At the ML-r²SCAN level, a LiRuF6(0001) slab (R-3) (from the bulk band edges) shows an IP of 9.63 eV.